Estimated by a model fitted to DFT

ML-predicted HSE06 run on cubic BN, 0 state of Pd atom at an interstitial site finished: activation energy for migration = 1.28 eV
surrogate HSE06 run on bixbyite Sc2O3, +2 state of S substituting O and migrating via a O vacancy finished: energy barrier for diffusion (excluding formation) = 1.91 eV
ML-r2SCAN run on WS2 (P63/mmc), diffusing Sb interstitials carrying total charge +3, bulk 2H finished: migration enthalpy = 1.5 eV
ML-predicted HSE06 run on TiO2 (P42/mnm), migration of interstitial Pd, rutile, charge +3 finished: migration barrier = 0.91 eV